Estimated by a model fitted to DFT

Task: estimate the ML-estimated r²SCAN+rVV10 result for a tetragonal Mn2Au(001)/cubic CaF2(110) junction (remark: this method failed a lab check: work of separation).
Answer: work of separation 0.77 J/m²

Q: What does ML-estimated r²SCAN+rVV10 give for a cubic ThSe(100)/cubic MgO(100) junction (remark: this method failed a lab check: work of separation)?
A: The work of separation is 0.39 J/m².

Task: estimate the ML-estimated r²SCAN+rVV10 result for Pmn21 Cu2ZnSiS4(010) on Pmn21 Cu3PSe4(010).
Answer: work of separation 0.76 J/m²

Q: What does ML-estimated r²SCAN+rVV10 give for a rhombohedral B6As(01-12)/trigonal HfS2(0001) junction?
A: The work of separation is 0.98 J/m².

Q: What does ML-estimated r²SCAN+rVV10 give for a cubic HfIr3(111)/cubic SrCl2(111) junction (remark: this method failed a lab check: work of separation)?
A: The work of separation is 0.73 J/m².

Q: What does ML-estimated r²SCAN+rVV10 give for a cubic Pd(111)/cubic Nb3Sn(111) junction?
A: The work of separation is 4.5 J/m².

Task: estimate the ML-estimated r²SCAN+rVV10 result for a tetragonal TiSb2(101)/tetragonal Ga2AsP(001) [zincblende (100)] junction (remark: this method failed a lab check: work of separation).
Answer: work of separation 1.24 J/m²

Task: estimate the ML-estimated r²SCAN+rVV10 result for a cubic Co2MnAl(100)/cubic Au(111) junction.
Answer: work of separation 3.38 J/m²

Task: estimate the ML-estimated r²SCAN+rVV10 result for Pnma Nb2C(100) on R-3 CaSnF6(11-20) (remark: this method failed a lab check: work of separation).
Answer: work of separation 2.94 J/m²

Task: estimate the ML-estimated r²SCAN+rVV10 result for Pm-3m TbHg(100) on F-43m AlAs(100) (remark: this method failed a lab check: work of separation).
Answer: work of separation 2.75 J/m²

Q: What does ML-estimated r²SCAN+rVV10 give for a rhombohedral NaRhO2(0001)/tetragonal InGaP2(112) [zincblende (110)] junction?
A: The work of separation is 0.6 J/m².

Task: estimate the ML-estimated r²SCAN+rVV10 result for a hexagonal Nb3S4(10-10)/cubic GaSb(110) junction (remark: this method failed a lab check: work of separation).
Answer: work of separation 0.98 J/m²

Task: estimate the ML-estimated r²SCAN+rVV10 result for a tetragonal BaO2(110)/orthorhombic Ba2ZnSb2(110) junction.
Answer: work of separation 0.51 J/m²

Q: What does ML-estimated r²SCAN+rVV10 give for an orthorhombic SrNbO3(010)/orthorhombic KNbO3(100) junction (remark: this method failed a lab check: work of separation)?
A: The work of separation is 1.3 J/m².

Q: What does ML-estimated r²SCAN+rVV10 give for Immm K2PtS2(001) on R-3m NaHF2(01-12)?
A: The work of separation is 0.25 J/m².

Task: estimate the ML-estimated r²SCAN+rVV10 result for a cubic Ti3AlN(111)/tetragonal Mo2N(101) junction.
Answer: work of separation 4.5 J/m²

Q: What does ML-estimated r²SCAN+rVV10 give for an orthorhombic SiSe2(010)/rhombohedral CsGeI3(11-20) junction?
A: The work of separation is 0.16 J/m².

Q: What does ML-estimated r²SCAN+rVV10 give for P63/mmc Ti(0001) on P63/mmc Ru(0001)?
A: The work of separation is 5.82 J/m².

Q: What does ML-estimated r²SCAN+rVV10 give for an orthorhombic V2B3(010)/hexagonal InGaO3(11-20) junction (remark: this method failed a lab check: work of separation)?
A: The work of separation is 3.04 J/m².

Q: What does ML-estimated r²SCAN+rVV10 give for an orthorhombic ThS2(001)/orthorhombic Si2N2O(110) junction?
A: The work of separation is 1.36 J/m².

Q: What does ML-estimated r²SCAN+rVV10 give for P63/mmc V2AlC(0001) on P63/mmc GaSe(0001) (remark: this method failed a lab check: work of separation)?
A: The work of separation is 1.44 J/m².

Q: What does ML-estimated r²SCAN+rVV10 give for Fm-3m Co2MnAl(100) on Fm-3m HfN(100)?
A: The work of separation is 3.03 J/m².

Task: estimate the ML-estimated r²SCAN+rVV10 result for a tetragonal Ni3P(110)/hexagonal PtSb(10-11) junction.
Answer: work of separation 2.34 J/m²

Task: estimate the ML-estimated r²SCAN+rVV10 result for a monoclinic HfZrO4(10-2) [ferroelectric hafnia (210)]/monoclinic BiO2(100) junction.
Answer: work of separation 1.19 J/m²